Estimates for ideal, clean interfaces

- Im-3m Fe(111)/P6_3/mmc Ti2GaC(0001) stack: surrogate r2SCAN+rVV10 separation work 4.33 J m-2
- Fm-3m Pt(110) on Fm-3m Li2S(111): surrogate r2SCAN+rVV10 (remark: this method failed a lab check: work of separation) separation work 1.48 J m-2
- Fm-3m ThN(111)/P6_3/mmc GaS(0001) stack: surrogate r2SCAN+rVV10 (remark: this method failed a lab check: work of separation) separation work 1.73 J m-2
- Cmcm ZrSi(010)/P4/mmm FePt(101) stack: surrogate r2SCAN+rVV10 separation work 3.71 J m-2